Surrogate-model predictions

* HfZrO4 (Pc), rhenium substituting for zirconium beside rhenium replacing a hafnium atom, an ordered alloy: ML-predicted HSE06 binding energy (positive if they attract) (Re_Hf(-3) + Re_Zr(-2) → Re_Hf–Re_Zr(-5)) -0.02 eV
* beta-Si3N4, nearest-neighbour configuration of the P-on-Si substitution and Ta substituting for Si: ML-HSE06 fixed-charge binding energy (q = +2) -0.4 eV